Surrogate-model predictions

estimated HSE06 run on ZnS (F-43m), diffusing N interstitials with charge 0, zinc-blende finished: migration barrier = 1.62 eV
ML-predicted HSE06 run on rhombohedral LaAlO3, Mg atom occupying a La site beside a Li_La substitution finished: complex binding energy, Li_La(-2) + Mg_La(-1) → Li_La–Mg_La(-3) = -0.07 eV
ML-HSE06 run on monoclinic HfO2 (P21/c), interstitial Cu in the first coordination shell of O at an interstitial site finished: binding energy (positive if they attract) (Cu_i(+2) + O_i(-2) → Cu_i–O_i(0)) = 1.48 eV
ML-HSE06 run on alpha-GaN, nearest-neighbour pair of the Na_i defect and an extra Mn atom between lattice sites finished: reaction energy gain for Mn_i(+1) + Na_i(+1) → Mn_i–Na_i(+2) = -0.17 eV
ML-HSE06 run on β-Ga2O3, Ge on Ga's site next to O on Ga's site (remark: shallow levels aren't counted) finished: +3/+2 ionization level above the VBM = 0.64 eV
ML-estimated HSE06 run on diamond cubic Si (Fd-3m), interstitial Fe next to interstitial Si finished: binding energy of the complex formed via Fe_i(+1) + Si_i(0) → Fe_i–Si_i(+1) = 1.25 eV
ML-r2SCAN run on TiO2, diffusing Fe interstitials in charge state +1, anatase finished: activation energy for migration = 0.65 eV
ML-estimated HSE06 run on 3C-SiC, nearest-neighbor pair of substitutional Se on the C sublattice and Be on the Si site (remark: shallow levels aren't counted) finished: transition level above valence band (+1/0) = 0.2 eV
estimated r2SCAN run on Ge (Fd-3m), Ge-site K with an adjacent Ge vacancy in the +1 charge state, diamond-cubic finished: migration enthalpy = 2.01 eV
ML-predicted HSE06 run on rutile GeO2 (P42/mnm), F_O-Sc_Ge complex (remark: shallow levels aren't counted) finished: +1/0 ionization level above the VBM = 0.22 eV
surrogate HSE06 run on bulk hexagonal BN, single P atom replacing N next to interstitial C finished: binding energy for E_F pinned at the conduction band's bottom = 1.46 eV
estimated HSE06 run on rock-salt MgO, As_O-Ga_Mg complex finished: complex binding energy with E_F at the valence band's top = -1.31 eV
estimated HSE06 run on diamond, -1 state of the Nb_C-V_C pair finished: activation energy for migration = 9.03 eV
ML-estimated HSE06 run on α-quartz SiO2, interstitial C atom next to one Al atom in place of a host Si atom finished: binding energy (positive if they attract) (Al_Si(-1) + C_i(0) → Al_Si–C_i(-1)) = 0.4 eV
ML-predicted HSE06 run on SiGe, ordered as zinc blende (the real alloy is random), B_Ge-P_Si complex finished: neutral-state association energy = 1.33 eV
estimated HSE06 run on hafnon (HfSiO4), Ge in place of one Hf atom beside Ga replacing a Si atom (remark: shallow levels aren't counted) finished: -1/-3 charge-state transition energy above the VBM = 5.27 eV
estimated HSE06 run on β-Si3N4, C_Si-Ca_Si complex (remark: shallow levels aren't counted) finished: thermodynamic charge transition level (-2/-4) from the valence band = 5.1 eV
surrogate HSE06 run on sapphire (Al2O3), Ba on the Al site paired with Fe substituting for Al finished: binding energy when E_F lies at mid-gap = 0.44 eV
ML-estimated HSE06 run on zinc-blende InP, complex of substitutional arsenic on the indium sublattice and the phosphorus vacancy (remark: shallow levels aren't counted) finished: 0/-1 level, VBM-referenced = 1.22 eV
surrogate r2SCAN run on GaP (F-43m), migration of interstitial Sb, zinc-blende, charge -1 finished: diffusion barrier = 0.88 eV
ML-HSE06 run on bixbyite Y2O3, Ca_Y-Na_i pair finished: charge-neutral pair binding energy = 5.28 eV
ML-predicted HSE06 run on Si2N2O (Cmc21), Al on Si's site next to interstitial Li finished: binding energy associated with Al_Si(-1) + Li_i(+1) → Al_Si–Li_i(0) = 1.03 eV
surrogate HSE06 run on tetragonal SrTiO3, complex of a Be atom occupying a Ti site and an extra, interstitial Cr atom finished: binding energy (positive if they attract) (Fermi level at mid-gap) = 1.17 eV
ML-estimated r²SCAN run on tetragonal zirconia, vanadium hopping between interstitial positions, q = +3 finished: migration barrier = 2.07 eV